AlAs (100)/cubic ZnS (110)
functional: ML-r²SCAN+rVV10 with HSE06 band edges
ΔE$_v$ (AlAs relative to ZnS): 1.02 eV